Neural-network predictions (not calculations):

ML-r2SCAN gives a neutral missing Sr atom in In<sub>2</sub>SrSi<sub>3</sub>O<sub>10</sub> (P2<sub>1</sub>/m, no. 11) (Sr-rich) a ΔM<sub>tot</sub> of 1.99 μB. ML-r2SCAN gives TiTaB4 (Immm) a mean imaginary part of the interband dielectric function from 800 to 2500 nm of 27.6. ML-r2SCAN shifted to the HSE06 gap gives V<sub>2</sub>TlNaO<sub>6</sub> (P4<sub>2</sub>/m, no. 84) an estimated absorption onset relative to the band gap of 0.092 eV. ML-r2SCAN gives Sn<sub>2</sub>Co<sub>18</sub>V<sub>9</sub>Ti<sub>18</sub> (Pmn2<sub>1</sub>, no. 31) a DOS at the Fermi level (SOC included) of 0.582 per eV per atom. ML-r2SCAN predicts that V<sub>2</sub>IrTe<sub>6</sub> (C2/m, no. 12) has a R at λ = 633 nm of 42.9 %. ML-HSE06, of the electrons alone, at long wavelengths gives NbHfLa<sub>2</sub>O<sub>7</sub>F (P-1, no. 2) a Δn of 0.070. ML-rev-vdW-DF2 gives Hg<sub>2</sub>ZnS<sub>3</sub> (P2, no. 3) a calculated density of 6.78 g/cm^3. ML-r2SCAN predicts that Hf10Ge2B4IrAu (P31m) has an imaginary part of the interband dielectric function at 1.25 eV of 29.5. ML-r2SCAN+rVV10 gives Ba<sub>8</sub>Se<sub>3</sub>S<sub>4</sub> (C2/m, no. 12) a hyperbolic bandwidth of 0.000 eV. ML-r2SCAN predicts that GdRb<sub>3</sub>K<sub>6</sub>Cs<sub>3</sub>F<sub>24</sub> (P3m1, no. 156) has a magnetic moment of 0.152 μ_B/atom. ML-r2SCAN gives Sn<sub>3</sub>ZrIn<sub>2</sub> (I4<sub>1</sub>/amd, no. 141) a second-order elastic constant C<sub>11</sub> of 109 GPa. ML-r2SCAN predicts that Li2Ca12Co3RhPb6 (P4/mmm) has an imaginary part of the interband dielectric function at 1 eV of 25.5.